Crystal; Space group; Case; Functional; Remark; Result
Ba3HfP3(21-1) surface; P21/c; -; ML-BEEF-vdW, on RPBE's structures; -; ΔE_OH* (BEEF-vdW) -2.29 eV
molybdenum disilicide-type WSi2(110) with a Zn(0001) overlayer; -; -; ML-r2SCAN+rVV10; this method failed a lab check; work of separation 2.02 J/m^2
TbCuGa2; P21/c; -; ML-DFT-r2SCAN; -; room-temperature resistivity 38.5 uOhm cm
SrPrAgTe2Se; Cmc21; temperature: 300 K; ML-r2SCAN+rVV10; -; lattice thermal conductivity κ_pure of isotopically pure material 1.20 W m-1 K-1
a-Si0.54Al0.24Y0.22O1.77; -; -; ML-DFT-r2SCAN; a learned potential made the glass; estimated electronic gap counting tail states 4.66 eV
W3MoSe6O2; P3m1; at 300 K; ML-r2SCAN+rVV10; -; lattice thermal conductivity κ_pure of isotopically pure material 47 W m-1 K-1
tetragonal BaHfN2(001) deposited on orthorhombic La3TaO7(100); -; -; ML-r2SCAN+rVV10 with HSE06 band edges; -; band offset VBM(BaHfN2) − VBM(La3TaO7) 2.15 eV
amorphous Fe56Ti36Si8 oxide; -; -; ML-r2SCAN+rVV10; a learned potential made the glass; mass density (ρ) 4.36 g/cm3